Q: What does ML-r²SCAN+rVV10 with HSE06 band edges give for the tetragonal InGaAs2(100) [zincblende (110)]/tetragonal Ba2ZnN2(001) heterointerface?
A: The VBO (InGaAs2 relative to Ba2ZnN2) is -0.45 eV.